Machine-learning estimates, not calculations

Formula & Functional & Work of separation [J m⁻²] \\
\hline
tetragonal Hf$_2$Si(211) deposited on fcc Rh(111) & ML-predicted r²SCAN+rVV10 & 5.2 \\
trigonal Ti$_2$O(10$\bar{1}$0) deposited on monoclinic Ti$_8$Se$_3$(001) & ML-predicted r²SCAN+rVV10 & 3.5 \\